These notes report only estimates from a machine-learned model of what the named methods would give, not calculations or measurements. Some random noise has been added.

According to ML-predicted HSE06, the binding energy (positive if they attract) (between neutral defects) for a substitutional palladium impurity adjacent to titanium in an interstitial position in diamond cubic elemental silicon (Fd3̄m) equals 2.1 eV.
The ML-predicted HSE06 number for the total binding energy (energy released on assembling the neutral cluster from isolated neutral defects) of the dopant-decorated vacancy Bi2B2V in diamond cubic Si (Fd-3m) is 5.60 eV.
Question: For TiAl(101) deposited over sulfur impurities at 4.3e14 cm⁻² on TaB(111) (remark: this method has passed no lab check, and failed one on pairs that react), what is the work of adhesion (energy per area to part the interface into relaxed surfaces, leaving the impurity where the energy is lower) in ML-predicted r2SCAN+rVV10? Answer: about 2.4 J m⁻².
Modelling the Hf$_{2}$Ga$_{3}$/Si(110) heterointerface hosting substitutional nitrogen on the Si site (remark: an idealized interface) with ML-predicted r2SCAN, one finds that the interface segregation energy is -3.9 eV.
The ML-predicted HSE06 E_bind (neutral pair from neutral constituents, isolated defects minus complex) for a complex of H at an interstitial site and Au at an interstitial site in bromellite (BeO) is 3.9 eV.
The ML-predicted r2SCAN+rVV10 functional places the impurity-modified work of separation for Pt(111) in contact with B-ended ReB$_{2}$(0001) across an interface containing 0.71 ML of hydrogen (remark: this method has passed no lab check, and failed one on pairs that react) at 2.6 J m⁻².
For the binding energy (positive if they attract) (between neutral defects) for a defect pair of Au at a substitutional site and In at a substitutional site in diamond cubic Si, the ML-predicted HSE06 value is 0.56 eV.
Using ML-predicted r2SCAN, we find that the segregation energy (final minus initial energy as the dopant leaves the semiconductor interior for the best interface site) for molybdenum at an interstitial site where Hf$_{5}$Si$_{3}$ (Mn5Si3 type) meets Si(111) (remark: an idealized interface) is -2.9 eV.
Q: What is the ML-predicted HSE06 association energy for neutral pair from neutral constituents (positive if bound) for a defect pair of Te incorporated on the O sublattice and Cu incorporated on the Mg sublattice in B1 MgO? A: 1.5 eV.
In the case of an interface between TiRu and Si(001) containing an extra gold atom between lattice sites (remark: an idealized interface), the interfacial dopant segregation energy from ML-predicted r2SCAN is -2.5 eV.
In this work, the interfacial work of separation (both surfaces relaxed, impurity retained by the one that binds it more strongly) for TiSi(210) coated with Ca(111), with chlorine at 3/4 monolayer coverage at the boundary (remark: not checked against measurements) at the ML-predicted r2SCAN level is about 1.3 J m⁻².
In the case of a defect pair in MoTe$_{2}$ monolayer with the S_Mo substitutional defect next to platinum at a site normally held by Te (remark: all defects neutral), the pairwise binding energy from ML-predicted HSE06 is 1.3 eV.
The ML-predicted r2SCAN best-site segregation energy (interface minus semiconductor interior) for one boron atom in an interstitial position at the ZrSi/Si(110) interface (remark: an idealized interface) is -3.3 eV.
The ML-predicted r2SCAN prediction for the interfacial work of separation of a film of CuZn(110) on Mo$_{2}$C(111) with phosphorus at 2/3 monolayer coverage at the interface (remark: not checked against measurements) is about 0.92 J m⁻².
In the case of the (V_Zr + P_Zr) complex in zircon (ZrSiO₄), the complex binding energy (neutral pair from neutral constituents, positive = bound) from ML-predicted HSE06 is about 5.95 eV.
The ML-predicted HSE06 number for the interstitial detachment energy (cost of moving the added interstitial far from the cluster, all species neutral) of the chlorine interstitial attached to a single Mg4V defect in α-germanium is about 5.75 eV.
For N on O's site next to interstitial N in Cu2O (Pn-3m), we find the ML-predicted HSE06 pairing energy for neutral pair from neutral constituents (positive means attraction) to be 1.1 eV.
